Machine-learning estimates (not calculations)

Crystal	Symmetry	System	Theory	Ionization potential (IP) [eV]
SrHBr	P4/nmm	(001) surface, from the bulk band edges	ML-r²SCAN	6.61
tetragonal Zr₄Ga₄SnSe₁₂	P4̄2₁c	(110) slab, from the bulk band edges	ML-r2SCAN+rVV10	5.04
Cs3Rb3Al2Ge4O14	C2/m	(31-2) surface, from the bulk band edges	ML-HSE06	6.46
monoclinic Ca₅MgS₆	C2/m	(100) slab, from the bulk band edges	ML-HSE06	5.45
rhombohedral Eu₃LaO₆	R3̄	(0001) slab, from the bulk band edges	ML-r²SCAN	3.41
trigonal SrCu₂GeS₄	P3₁21	(101̄0) slab, from the bulk band edges	ML-HSE06	5.33
hexagonal NaTlF₄	P6₃mc	(101̄0) slab, from the bulk band edges	ML-r²SCAN	9.19
tetragonal CuGaSiSe₄	I4̄	(103) slab, from the bulk band edges	ML-HSE06	6.39
Ca4MnGa2S6F4	Cmce	(001) surface, from the bulk band edges	ML-r²SCAN	5.74
monoclinic Li₃Ni₂TiO₆	C2	(102̄) slab, from the bulk band edges	ML-r2SCAN+U	5.17
monoclinic AgLa(SO₄)₂	P2₁/c	(102̄) slab, from the bulk band edges	ML-HSE06	8.10
SnS2	P213	(100) surface, from the bulk band edges	ML-HSE06	6.97
hexagonal PF₅	P6₃/mmc	(112̄1) slab, from the bulk band edges	ML-r²SCAN	10.43
cubic MnO	Fm3̄m	(110) slab, from the bulk band edges	ML-r2SCAN+U	4.45
monoclinic PbMn₂Br₆	C2/m	(510) slab, from the bulk band edges	ML-HSE06	7.05
monoclinic SnC₂O₄	C2/c	(101̄) slab, from the bulk band edges	ML-HSE06	6.97